Surrogate-model predictions (not simulated directly):

ML-r²SCAN run on MnCo2In8 intermetallic (space group Cmmm) finished: bulk resistivity at room temperature = 39 μΩ-cm